Neural-network predictions (not calculations):

With ML-r2SCAN, we obtain for Al$_{5}$BaCu$_{2}$ in Immm, No. 71 a shear modulus of 58 GPa.
Calculations on GaLa$_{2}$O$_{6}$Y in P2$_{1}$/c, No. 14 with ML-r2SCAN yield a shear modulus of 71 GPa.
With ML-r2SCAN, we obtain for Fe4Pt2C in Cmmm a shear modulus of 75 GPa.
Calculations on IrSc$_{2}$ in Fd$\bar{3}$m, No. 227 with ML-r2SCAN yield a shear modulus of 33 GPa.
With ML-r2SCAN, we obtain for Ga$_{2}$Ge$_{2}$Se in I4$_{1}$/amd, No. 141 a shear modulus of 38 GPa.
With ML-r2SCAN, we obtain for Hf$_{2}$HgPdTa$_{5}$Ti in P1, No. 1 a shear modulus of 54 GPa.
Calculations on Fe$_{4}$Ni$_{2}$Pt in C2/m, No. 12 with ML-r2SCAN yield a shear modulus of 70 GPa.
Calculations on RbS$_{4}$SrTa in R3, No. 146 with ML-r²SCAN+rVV10 yield a shear modulus of 9 GPa.
Calculations on CuSi$_{4}$Zr$_{2}$ in P6$_{3}$/mcm, No. 193 with ML-r2SCAN yield a shear modulus of 97 GPa.
With ML-r2SCAN, we obtain for Ca$_{2}$GeSe$_{4}$Sn in Cm, No. 8 a shear modulus of 23 GPa.
With ML-PBEsol, we obtain for GdO$_{28}$PaSn$_{2}$V$_{8}$ in P$\bar{1}$, No. 2 a shear modulus of 22 GPa.
Calculations on In$_{3}$Mg$_{4}$SnY$_{2}$ in P$\bar{4}$m2, No. 115 with ML-r2SCAN yield a shear modulus of 23 GPa.
Calculations on Ba$_{2}$FeSr$_{2}$ in Immm, No. 71 with ML-r2SCAN yield a shear modulus of 7 GPa.
Calculations on Cs$_{7}$Ge$_{4}$InTe$_{11}$ in C2/m, No. 12 with ML-r²SCAN+rVV10 yield a shear modulus of 7 GPa.
With ML-r2SCAN, we obtain for AuPd$_{9}$Zr$_{2}$ in P4/mmm, No. 123 a shear modulus of 70 GPa.
With ML-r2SCAN, we obtain for Ti5VCoSi4O3 in Cmmm a shear modulus of 110 GPa.